Rough figures, taken from calculations and perturbed at random.

The approximate r²SCAN (VASP, relaxed, k points: 4) number for the segregation energy with respect to a bulk site of P for Si in plane 2 (site 1, with 1 Ti and 4 Si as neighbours) at a contact of amorphous Ti0.50Si0.50 on Si, sample 7 is -0.4 eV.
The value we adopt for the approximate r²SCAN+rVV10 work per unit area to rigidly separate the interface of the Sn (101)/1L GaTe contact is about 0.20 J/m2.
The approximate r²SCAN number for the metastable transition level ε(0/1-) measured from the VBM of the gallium–germanium complex (Ga_Al–Ge_Al) in α-Al2O3 is 4.79 eV.
When the titanium–vacancy complex (Ti_Hf–V_Hf) in HfSiO4 (#141) (remark: the host may rearrange around Ti_Hf–v_Hf(+2); the host may rearrange around v_Hf(+2)) is treated with approximate PBE0, the binding energy (Ti_Hf^{0} + V_Hf^{2+} -> (Ti_Hf–V_Hf)^{2+}, energy released on pairing) is 0.7 eV.
What does approximate HSE06 + SOC give for the segregation energy with respect to a bulk site of Sn for Si in plane 4 (site 1, with 2 Ge and 2 Si as neighbours) at a contact of amorphous Ti0.50(Si,Ge)0.50 on Si0.5Ge0.5, sample 13? -0.2 eV.
[approximate r²SCAN] The bulk-to-interface segregation energy ΔE_seg (Al0.5Ga0.5As bulk reference) for a substitutional Mn impurity (Al or Ga site) at the Al0.5Ga0.5As/GaAs(001) interface (1.56·10¹⁴ at./cm²) is about -0.1 eV.
In the approximate HSE06 + SOC description of an In0.3125Ga0.6875Sb/In0.3125Al0.6875As0.125Sb0.875 heterostructure, (110) orientation, at the in-plane lattice constant of AlSb, the ΔE_v (In0.3125Ga0.6875Sb relative to In0.3125Al0.6875As0.125Sb0.875) is 0.28 eV.
If approximate HSE is used for the silicon–nitrogen complex (Si_Al–N_i) in AlN (remark: the host may rearrange around Si_Al–N_i(-2)), the resulting metastable transition level ε(1-/2-) measured from the VBM is about 4.2 eV.
